Estimated by a model fitted to DFT

{"formula": "Mo₃Te₄(112̄0) [R3̄] on a VB₂(101̄1) [P6/mmm] substrate", "xc": "estimated r2SCAN+rVV10", "work of interfacial separation [J m⁻²]": 0.69}
{"formula": "Cu₂GeTe₃(101) [Imm2] on a Ba₄Sb₂O(001) [I4/mmm] substrate", "xc": "estimated r2SCAN+rVV10", "remark": "this method failed a lab check: work of separation", "work of interfacial separation [J m⁻²]": 0.89}
{"formula": "As₂S₃(010) [P2₁/c] on a CuInSe₂(110) [I4̄2d] substrate", "xc": "estimated r2SCAN+rVV10", "work of interfacial separation [J m⁻²]": 0.33}
{"formula": "CuPd(110) deposited on baddeleyite-type HfO₂(111)", "xc": "estimated r2SCAN+rVV10", "remark": "this method failed a lab check: a work of adhesion's change between two substrates", "work of separation (WoS) [J m⁻²]": 1.21}
{"formula": "WN(101̄2) [P6̄m2] on a Ca(111) [Fm3̄m] substrate", "xc": "estimated r2SCAN+rVV10", "work of interfacial separation [J m⁻²]": 2.53}
{"formula": "TaP(101) [I4₁md] on a NiSi(111) [Pnma] substrate", "xc": "estimated r2SCAN+rVV10", "work of interfacial separation [J m⁻²]": 3.84}
{"formula": "Ir(110) [Fm3̄m] on a VN(100) [Fm3̄m] substrate", "xc": "estimated r2SCAN+rVV10", "work of interfacial separation [J m⁻²]": 2.97}
{"formula": "P6/mmm ScB2(11-20) on Cmc21 MoP2(111)", "xc": "estimated r2SCAN+rVV10", "work of interfacial separation [J m⁻²]": 3.03}
{"formula": "I4/mmm SrGa4(112) on Pm-3m TbHg(111)", "xc": "estimated r2SCAN+rVV10", "work of interfacial separation [J m⁻²]": 1.97}
{"formula": "MoO₂(100) [P4₂/mnm] on a Cr₂O₃(011̄2) [R3̄c] substrate", "xc": "estimated r2SCAN+rVV10", "remark": "this method failed a lab check: work of separation", "work of interfacial separation [J m⁻²]": 2.36}
{"formula": "WS₂(0001) [P6₃/mmc] on a ThOS(001) [P4/nmm] substrate", "xc": "estimated r2SCAN+rVV10", "work of interfacial separation [J m⁻²]": 0.31}
{"formula": "Pb(111) deposited on MgTiO₃(101̄4)", "xc": "estimated r2SCAN+rVV10", "remark": "this method failed a lab check: a work of adhesion's change between two substrates", "work of separation (WoS) [J m⁻²]": 0.46}